## amorphous SiO2-B2O3-GeO2-ZrO2 (molar ratio 35.1:17:29.2:18.7)
ML-r2SCAN+rVV10 results
remark: a learned potential made the glass
formation energy per atom: -2.60 eV per atom

## amorphous Ni67B22Si11
ML-r2SCAN results
remark: a learned potential made the glass
formation energy per atom: -0.24 eV per atom